Surrogate-model predictions

zinc-blende InP, extra Na atom between lattice sites directly beside the B_In substitutional defect | surrogate HSE06 | pair binding energy for a Fermi level at the conduction band's bottom: 0.01 eV